Estimated by a model fitted to DFT

Formula; Symmetry; Case; Method; Result
AlAs; -; complex formed by interstitial carbon and a fluorine-on-arsenic substitution (C(i)–F(As)); ML-predicted HSE06; E_bind for neutral pair from neutral constituents (positive if bound) 2.78 eV
zinc-blende GeSi; -; complex formed by interstitial lithium and a boron-on-silicon substitution (Li(i)–B(Si)), ordered alloy structure; ML-HSE06; E_bind for EF at midgap (positive if bound) 0.36 eV
monoclinic O2Zr; P2_1/c; complex formed by a niobium-on-zirconium substitution and an arsenic-on-zirconium substitution (Nb(Zr)–As(Zr)); ML-HSE06; E_bind for Fermi level at the host's own trapped hole's level (positive if bound) 0.11 eV
monoclinic HfO2; -; complex formed by a selenium-on-oxygen substitution and a sodium-on-hafnium substitution (Se(O)–Na(Hf)); ML-HSE06; E_bind for Na(Hf)′′′ + Se(O)^•• → (Na(Hf)-Se(O))′ (positive if bound) 2.77 eV
OZn; -; complex formed by a fluorine-on-oxygen substitution and an arsenic-on-zinc substitution (F(O)–As(Zn)); ML-HSE06; E_bind for EF at the VBM (positive if bound) -1.65 eV
c-In2O3; -; complex formed by interstitial manganese and a tin-on-indium substitution (Mn(i)–Sn(In)); surrogate HSE06; E_bind for neutral pair from neutral constituents (positive if bound) -0.01 eV
α-quartz GeO2; P3121; Ag on Ge's site next to Mn on Ge's site; ML-predicted HSE06; E_bind for Ag(Ge)′′′ + Mn(Ge)^× → (Ag(Ge)-Mn(Ge))′′′ (positive if bound) 0.45 eV
AlN; -; complex formed by interstitial sodium and interstitial chromium (Na(i)–Cr(i)); ML-HSE06; E_bind for neutral pair from neutral constituents (positive if bound) 1.34 eV
alpha-Al2O3; -; complex formed by a fluorine-on-oxygen substitution and a bromine-on-oxygen substitution (F(O)–Br(O)); ML-estimated HSE06; E_bind for EF at midgap (positive if bound) -0.17 eV
cubic SZn; -; complex formed by a cadmium-on-zinc substitution and a beryllium-on-zinc substitution (Cd(Zn)–Be(Zn)); surrogate HSE06; E_bind for Be(Zn)^× + Cd(Zn)^• → (Be(Zn)-Cd(Zn))^• (positive if bound) 0.22 eV
zinc-blende GaP; F-43m; Sc on Ga's site next to interstitial Na; estimated HSE06; E_bind for Sc(Ga)^× + Na(i)^• → (Sc(Ga)-Na(i))^• (positive if bound) 0.13 eV
GaN; -; complex formed by a nitrogen self-interstitial and interstitial fluorine (N(i)–F(i)); ML-predicted HSE06; E_bind for F(i)^• + N(i)^• → (F(i)-N(i))^•• (positive if bound) 1.69 eV
InGaZnO4; P2/m; La on In's site next to interstitial Co, an ordered alloy; estimated HSE06; E_bind for EF at the VBM (positive if bound) 0.04 eV
tetragonal O3SrTi; -; complex formed by a lutetium-on-strontium substitution and an aluminum-on-strontium substitution (Lu(Sr)–Al(Sr)); ML-predicted HSE06; E_bind for EF at the CBM (positive if bound) -0.15 eV
beta-Ga2O3; -; complex formed by a gallium self-interstitial and a germanium-on-gallium substitution (Ga(i)–Ge(Ga)); ML-predicted HSE06; E_bind for Ge(Ga)^• + Ga(i)^• + 2 e⁻ → (Ge(Ga)-Ga(i))^× (positive if bound) 0.22 eV
Si; -; complex formed by interstitial sodium and a substitutional arsenic impurity (Na(i)–As(Si)); surrogate HSE06; E_bind for EF at the VBM (positive if bound) -0.46 eV